Surrogate-model predictions

Calculations on a film of α-V2C (111) on cubic AuZn (100) with ML-estimated r2SCAN+rVV10 yield a work of separation (WoS) of 3.3 J/m².